Estimates for ideal, clean interfaces

rhombohedral Sb(0001) covered by cubic TaN(100) | ML-estimated r2SCAN+rVV10 | work of separation per unit area: 1.1 J/m^2
Fddd TiSi2(111) on P-3m1 Ag2F(10-10) | ML-estimated r2SCAN+rVV10 | work of separation per unit area: 1.7 J/m^2
Fm-3m Cu(111) on Pnma MgB4(100) | ML-estimated r2SCAN+rVV10 (remark: this method failed a lab check: work of separation) | work of separation per unit area: 2 J/m^2
Fd-3m LaMg2(110) on Fm-3m Cs2PbCl6(110) | ML-estimated r2SCAN+rVV10 (remark: this method failed a lab check: work of separation) | work of separation per unit area: 2.6 J/m^2
Pnma CoB(110) on Im-3m Na(100) | ML-estimated r2SCAN+rVV10 | work of separation per unit area: 1.8 J/m^2
cubic Si(100) covered by fcc Pt(100) | ML-estimated r2SCAN+rVV10 (remark: this method failed a lab check: work of separation) | work of separation per unit area: 5.7 J/m^2
trigonal PtSe$_{2}$(0001) covered by hexagonal Ti$_{3}$Se$_{4}$(10$\bar{1}$0) | ML-estimated r2SCAN+rVV10 | work of separation per unit area: 0.9 J/m^2
rhombohedral BiI$_{3}$(01$\bar{1}$2) covered by hexagonal LaGa$_{2}$(0001) | ML-estimated r2SCAN+rVV10 (remark: this method failed a lab check: work of separation) | work of separation per unit area: 2.3 J/m^2
orthorhombic K$_{2}$PtS$_{2}$(011) covered by orthorhombic CaH$_{2}$(001) | ML-estimated r2SCAN+rVV10 | work of separation per unit area: 0.9 J/m^2
trigonal Zr$_{5}$Te$_{6}$(11$\bar{2}$0) covered by cubic LaH$_{2}$(111) | ML-estimated r2SCAN+rVV10 | work of separation per unit area: 1.4 J/m^2
fcc Ag(100) covered by cubic TiC(100) | ML-estimated r2SCAN+rVV10 | work of separation per unit area: 1.6 J/m^2
rhombohedral LiCoO₂ (10-14) grown on perovskite CaSnO₃ (010) | ML-estimated r2SCAN+rVV10 | work of separation per unit area: 2.1 J/m^2